Estimated by a model fitted to DFT

We ran ML-estimated r2SCAN+rVV10 on a film of cubic Pd (100) on hexagonal NbN (10-10) and found that its work of separation per unit area is 2.64 J/m2.
We ran ML-estimated r2SCAN+rVV10 on a film of orthorhombic YScO3 (100) on cubic BeTe (110) and found that its work of separation per unit area is 1.71 J/m2.